At the ML-r2SCAN meta-GGA level, PdCoTe₄ (P2/m, No. 10) shows a ρ(300 K) of 30 uOhm cm.